Surrogate-model predictions for materials that may not exist (not first-principles results).

[an ML model of the study of adsorption in HSE06 (starting from r2SCAN's structures)] MnCoPd2 (212) surface (P4/mmm): adsorption energy E_ads of S at the HSE06 level = -1.8 eV